a-Zr-Nb-O-N (cation ratio Zr:Nb = 76:24, N/(N+O) = 0.3) was studied in ML-r2SCAN (remark: a learned potential made the glass), where its ε_s equals 29.
Within ML-r2SCAN, amorphous Ti oxynitride with 40% N (remark: a learned potential made the glass) is found to have an ε_s of 37.
Within ML-r2SCAN, a-Te-B-Zn-O-N (cation ratio Te:B:Zn = 71:22:7, N/(N+O) = 0.06) (remark: a learned potential made the glass) is found to have an ε_s of 18.
a-Al0.69Sr0.28Ba0.03Ox was studied in ML-r2SCAN (remark: a learned potential made the glass), where its ε_s equals 10.
Within ML-r2SCAN, amorphous Ti56Si29Zr10B5 oxide (remark: a learned potential made the glass) is found to have an ε_s of 15.
Within ML-r2SCAN, a-ZnGeOx (Zn:Ge = 81:19) (remark: a learned potential made the glass) is found to have an ε_s of 12.
amorphous Sc72B28 oxide was studied in ML-r2SCAN (remark: a learned potential made the glass), where its ε_s equals 15.
Within ML-r2SCAN, a-As–Se–S (11 at.% As, 65 at.% Se and 24 at.% S) (remark: a learned potential made the glass) is found to have an ε_s of 8.
Within ML-r2SCAN, amorphous La80Ca20 oxide (remark: a learned potential made the glass) is found to have an ε_s of 24.
a-Ge–Si–Te (19 at.% Ge, 17 at.% Si and 64 at.% Te) was studied in ML-r2SCAN (remark: a learned potential made the glass), where its ε_s equals 16.
amorphous gallium tin indium oxide (Ga0.55Sn0.28In0.17O1.64) was studied in ML-r2SCAN (remark: a learned potential made the glass), where its ε_s equals 13.
Within ML-r2SCAN, a-LaSiBOx (La:Si:B = 76:15:9) (remark: a learned potential made the glass) is found to have an ε_s of 21.